At the ML-HSE06 with spin–orbit coupling level, In0.25Al0.75As0.1875P0.8125/ZnSe0.6875Te0.3125 on GaAs(001) (remark: this method failed a lab check) shows an electron barrier from In0.25Al0.75As0.1875P0.8125 into ZnSe0.6875Te0.3125 of 0.1 eV.

At the ML-HSE06 with spin–orbit coupling level, ZnCdTe (Zn fraction 0.0625)/InSb, strained to CdTe (110) (remark: this method failed a lab check) shows an electron barrier from Zn0.0625Cd0.9375Te into InSb of -0.5 eV.

At the ML-HSE06 with spin–orbit coupling level, Cd0.0625Mg0.9375Se0.9375Te0.0625/InAlAs (In fraction 0.25), strained to AlSb (001) (remark: this method failed a lab check) shows an electron barrier from Cd0.0625Mg0.9375Se0.9375Te0.0625 into In0.25Al0.75As of -0.2 eV.

According to ML-HSE06 with spin–orbit coupling, AlGaN (Al fraction 0.75)/InGaN (In fraction 0.25), strained to GaN (0001) (remark: this method failed a lab check) has an electron barrier from Al0.75Ga0.25N into In0.25Ga0.75N of -1.5 eV.

According to ML-HSE06 with spin–orbit coupling, In0.5Ga0.5As0.5625Sb0.4375/ZnTe, strained to InAs0.25P0.75 (001) (remark: this method failed a lab check) has an electron barrier from In0.5Ga0.5As0.5625Sb0.4375 into ZnTe of 1.1 eV.

At the ML-HSE06 with spin–orbit coupling level, In0.5625Al0.4375As/Al0.6875Ga0.3125As on InP(001) (remark: this method failed a lab check) shows an electron barrier from In0.5625Al0.4375As into Al0.6875Ga0.3125As of 0.3 eV.

According to ML-HSE06 with spin–orbit coupling, SiGe (Ge fraction 0.75)/In0.75Al0.25As0.5Sb0.5, strained to InAs0.5625P0.4375 (001) (remark: this method failed a lab check) has an electron barrier from Si0.25Ge0.75 into In0.75Al0.25As0.5Sb0.5 of 0.4 eV.

According to ML-HSE06 with spin–orbit coupling, InAs/ZnSTe (Te fraction 0.9375), strained to InAs (001) (remark: this method failed a lab check) has an electron barrier from InAs into ZnS0.0625Te0.9375 of 1.4 eV.